Estimates, from a fitted model

Columns: ML-estimated volume per atom V₀ [Å³ per atom]; ML-estimated rigidity modulus [GPa]; ML-estimated thermal expansion coefficient [ppm/K]; ML-estimated coefficient of thermal conductivity [W/mK]
KNa2B6BrO10 12.47 30.8 20.0 2.23
BaMgGeSe4 28.8 16.3 13.8 0.95
Sr13CaH14N3O 17.98 25.2 17.5 1.57
AgH5C3SIO 14.34 5.4 27.9 0.89
GdS2 20.7 43.7 13.5 2.13
Li4As2Sn (R-3m, #166) 18.53 28.8 21.3 2.30
BaMn2Ga2 22.9 29.1 14.3 2.96
Ba2Ho6As5 27.4 34.5 11.8 4.38